Output of a DFT surrogate for materials that may not exist (not first-principles results)

Q: What does ML-r²SCAN+U give for Li₅NiO₄ (Pmmn, #59) (remark: without LO-TO splitting)?
A: The highest phonon wavenumber at q = 0 (without LO–TO splitting) is 701 cm⁻¹.

Task: estimate the ML-DFT (r2SCAN) result for B₁₂Ba₇Cu₇Ir₂O₃₆ (Cmcm, #63) (remark: without LO-TO splitting).
Answer: highest phonon wavenumber at q = 0 (without LO–TO splitting) 1416 cm⁻¹

Task: estimate the ML-DFT (r2SCAN) result for Ge₂Se₇Tb₂ (Cmmm, #65) (remark: without LO-TO splitting).
Answer: highest phonon wavenumber at q = 0 (without LO–TO splitting) 309 cm⁻¹

Q: What does ML-DFT (r2SCAN) give for Li₄S₄Zr (I4̄2m, #121) (remark: without LO-TO splitting)?
A: The highest phonon wavenumber at q = 0 (without LO–TO splitting) is 460 cm⁻¹.

Q: What does ML-DFT (r2SCAN) give for CF₃FrO (P2₁/c, #14) (remark: without LO-TO splitting)?
A: The highest phonon wavenumber at q = 0 (without LO–TO splitting) is 1593 cm⁻¹.

Task: estimate the ML-DFT (r2SCAN) result for B₄Co₃Cr₃ (Amm2, #38) (remark: without LO-TO splitting).
Answer: highest phonon wavenumber at q = 0 (without LO–TO splitting) 767 cm⁻¹

Q: What does ML-DFT (r2SCAN) give for BNaSe₂ (Pna2₁, #33) (remark: without LO-TO splitting)?
A: The highest phonon wavenumber at q = 0 (without LO–TO splitting) is 661 cm⁻¹.

Q: What does ML-DFT (r2SCAN) give for F₁₀SrTi₂ (C2/c, #15) (remark: without LO-TO splitting)?
A: The highest phonon wavenumber at q = 0 (without LO–TO splitting) is 700 cm⁻¹.